{"compound": "tetragonal Y-Ag-Rh-Al compound Y2AgRh4Al3", "space_group": "No. 115", "method": "ML-DFT (r2SCAN)", "interband ε2 (2 eV)": 19.0}
{"compound": "Mn8FeAg4Ir3", "space_group": "R3m", "method": "ML-DFT (r2SCAN)", "interband ε2 (2 eV)": 23.8}